In₄Rh₅V [Immm, orthorhombic] was studied in ML-DFT-r2SCAN, where its Im ε_inter at ħω = 5 eV equals 8.14.
PtPdZr₆ [I4/mmm, tetragonal] was studied in ML-DFT-r2SCAN, where its Im ε_inter at ħω = 5 eV equals 9.8.